Approximate values from a learned model for real and hypothetical materials (not simulated directly).

According to ML-r2SCAN+D3, amorphous Sb<sub>55</sub>Ge<sub>28</sub>As<sub>17</sub> (remark: a learned potential made the glass) has an E<sub>form</sub> of 0.0 eV atom⁻¹.

At the ML-r2SCAN+D3 level, amorphous As35Se65 (remark: a learned potential made the glass) shows an E<sub>form</sub> of 0.0 eV atom⁻¹.

According to ML-r2SCAN, amorphous Si65Al30Mn5 oxynitride with 26% N (remark: a learned potential made the glass) has an E<sub>form</sub> of -2.4 eV atom⁻¹.

At the ML-r2SCAN level, amorphous Si<sub>0.64</sub>Y<sub>0.36</sub>O<sub>1.39</sub>N<sub>0.29</sub> (remark: a learned potential made the glass) shows an E<sub>form</sub> of -2.9 eV atom⁻¹.